A fitted model's guesses for materials that may not exist (not first-principles results)

Calculations on Ag₃TaTe₄ [I-43m] with ML-r2SCAN+rVV10 yield a hole mass of 0.6 m_e.
With ML-r2SCAN+rVV10, we obtain for C24H26O6Nb2 [P-1] a hole mass of 11 m_e.
With ML-DFT-r2SCAN, we obtain for Rb₃Na₂Zr₄F₂₃ [P2₁/c] a hole mass of 46 m_e.
With ML-DFT-r2SCAN, we obtain for NaMg(SeO₄)F·2H₂O [P2₁/m] a hole mass of 11 m_e.
Calculations on LiAc₂InS₅ [Cmc2₁] with ML-DFT-r2SCAN yield a hole mass of 1.3 m_e.
With ML-r2SCAN+rVV10, we obtain for H₂₆C₂₉SO₅ [Pmna] a hole mass of 9 m_e.
With ML-DFT-r2SCAN, we obtain for Y₃AlCu₂O₈ [R3m] a hole mass of 4 m_e.
Calculations on CsLaSbBr₃Cl₄ [P-1] with ML-r2SCAN+rVV10 yield a hole mass of 5 m_e.
Calculations on SmTiO2N [P21] with ML-DFT-r2SCAN yield a hole mass of 1.4 m_e.
With ML-DFT-r2SCAN, we obtain for Al₇B₂₁PdO₄₄ [Pm] a hole mass of 8 m_e.
With ML-DFT-r2SCAN, we obtain for Mg₁₀Pa₃Ga₅Ge₅P₁₀ [C2/m] a hole mass of 0.7 m_e.
Calculations on RbKZnH₄ [I4mm] with ML-DFT-r2SCAN yield a hole mass of 1.6 m_e.
Calculations on Sn₂Ge₂TeS₃ [Pm] with ML-r2SCAN, averaged at 300 K, over all directions yield a mean hole mass of 0.31 mₑ.
With ML-HSE06 with spin-orbit coupling where it matters, averaged at 300 K, over all directions, we obtain for MgZn₂Te₃ [Cc] a mean hole mass in HSE06 of 0.6 mₑ.
Calculations on Ba₂GeOF₆ [Cc] with ML-DFT-r2SCAN yield a hole mass of 8 m_e.
With ML-r2SCAN+rVV10, we obtain for AgBr [P4/nmm] a hole mass of 1.0 m_e.